Estimates for ideal, clean interfaces

At the ML-estimated r2SCAN+rVV10 level, AlF3 (01-12) on a CdUO4 (010) substrate shows a W_sep of 0.44 J m⁻². At the ML-estimated r2SCAN+rVV10 level, LaRu2 (100) on a MoC (10-11) substrate shows a W_sep of 3.71 J m⁻². According to ML-estimated r2SCAN+rVV10, Ir (111) on a Nb3Ge (111) substrate has a W_sep of 4.72 J m⁻². According to ML-estimated r2SCAN+rVV10, Al(111) on LaPO4(001) (monazite structure) (remark: this method failed a lab check: a work of adhesion's change between two substrates) has a W_sep of 0.74 J m⁻². At the ML-estimated r2SCAN+rVV10 level, VN (100) on an In (110) substrate shows a W_sep of 0.88 J m⁻². At the ML-estimated r2SCAN+rVV10 level, NiAl (110) on an Ag2SO4 (111) substrate (remark: this method failed a lab check: work of separation) shows a W_sep of 1.66 J m⁻². At the ML-estimated r2SCAN+rVV10 level, P-6m2 NbN(10-11) on Fm-3m Au(110) shows a W_sep of 3.23 J m⁻². At the ML-estimated r2SCAN+rVV10 level, Pm-3m ErMg(110) on Pmc21 ScAlN2(100) [wurtzite (11-20)] (remark: this method failed a lab check: work of separation) shows a W_sep of 2.2 J m⁻². According to ML-estimated r2SCAN+rVV10, CaMoO4 (101) on a Se (10-10) substrate has a W_sep of 0.35 J m⁻². At the ML-estimated r2SCAN+rVV10 level, Ag3PO4 (100) on a RuSe2 (100) substrate shows a W_sep of 1.32 J m⁻². At the ML-estimated r2SCAN+rVV10 level, Co2AlSi2 (0001) on a hexagonal Si3N4 (0001) substrate (remark: this method failed a lab check: work of separation) shows a W_sep of 3.23 J m⁻². At the ML-estimated r2SCAN+rVV10 level, CoAl (100) on a SiS2 (010) substrate (remark: this method failed a lab check: work of separation) shows a W_sep of 3.07 J m⁻².